| Compound | Theory | Remark | Formation energy per atom [eV per atom] |
|---|---|---|---|
| glassy Ti-La-Zr-Sc-O (cation ratio Ti:La:Zr:Sc = 35:28:21:16) | ML-r²SCAN+rVV10 | a learned potential made the glass | -3.64 |
| glassy Si30.8Ba9.4Ga4.5O10.5N44.8 | ML-r²SCAN+rVV10 | a learned potential made the glass | -1.44 |
| glassy Si-B-Sr-Al-O (cation ratio Si:B:Sr:Al = 55:26:14:5) | ML-r²SCAN+rVV10 | a learned potential made the glass | -2.94 |
| glassy germanium-arsenic-sulfur (16 at.% Ge, 20 at.% As and 64 at.% S) | ML-r²SCAN+rVV10 | a learned potential made the glass | -0.17 |
| glassy tin-tellurium-selenium (3 at.% Sn, 28 at.% Te and 69 at.% Se) | ML-r²SCAN+rVV10 | a learned potential made the glass | 0.08 |
| melt-quenched amorphous tungsten-hafnium-silicon (57 at.% W, 16 at.% Hf and 27 at.% Si) | ML-r2SCAN | a learned potential made the glass | 0.01 |
| glassy germanium-antimony-tellurium-sulfur (33 at.% Ge, 19 at.% Sb, 14 at.% Te and 34 at.% S) | ML-r²SCAN+rVV10 | a learned potential made the glass | -0.08 |
| amorphous Te69Nb24Bi7 oxide | ML-r²SCAN+rVV10 | a learned potential made the glass | -1.59 |